According to ML-DFT (r2SCAN), Sc7IrGa4 in Cm has a states at the Fermi level of 0.433 per eV per atom.